Output of a DFT surrogate for known or invented materials

## Al5O25Sb3Sr5Ta2 (No. 15)
ML-PBEsol+U results
remark: without LO-TO splitting
ω_max(Γ): 887 1/cm